Machine-learning estimates, not calculations

- zinc-blende GaAs, complex formed by strontium at the gallium position and a gallium-on-arsenic antisite defect: ML-estimated HSE06 complex binding energy (energy cost of separating the pair) for Ga_As (q = 0) + Sr_Ga (q = -1) -> (Ga_As-Sr_Ga) (q = -1) 0.55 eV